* Gd3AlO [Pm-3m]: ML-r²SCAN elastic shear modulus 51 GPa